# Values estimated by a neural network for possibly hypothetical materials (not first-principles results)

Compound & Method & Remark & Electron barrier [eV] \\
\hline
cubic Au(111)/cubic K$_{2}$Pt(111) & ML-r2SCAN+rVV10 with HSE06 band edges & this method failed a lab check & 0.80 \\
cubic HfRu(111)/orthorhombic MgB$_{4}$(001) & ML-r2SCAN+rVV10 with HSE06 band edges & this method failed a lab check & 0.89 \\
cubic ZrRu(100)/hexagonal K$_{3}$Sb(0001) & ML-r2SCAN+rVV10 with HSE06 band edges & this method failed a lab check & -0.24 \\
tetragonal MnPt(110)/tetragonal CuPN$_{2}$(110) & ML-r2SCAN+rVV10 with HSE06 band edges & this method failed a lab check & 2.13 \\
Pm-3n Mo3Ge(100) on Fm-3m NaI(100) & ML-r2SCAN+rVV10 with HSE06 band edges & this method failed a lab check & 1.34 \\
orthorhombic W$_{2}$C(010)/monoclinic NdNbO$_{4}$(22$\bar{1}$), lattice match 3 & ML-r2SCAN+rVV10 with HSE06 band edges & this method failed a lab check; 4f levels left out & 1.22 \\
cubic Ir(100)/orthorhombic RuAl$_{2}$(001) & ML-r2SCAN+rVV10 with HSE06 band edges & this method failed a lab check & 0.89 \\
orthorhombic FeAl$_{3}$Si$_{2}$(100)/monoclinic LaVO$_{4}$(010) & ML-r2SCAN+rVV10 with HSE06 band edges & this method failed a lab check & 0.56 \\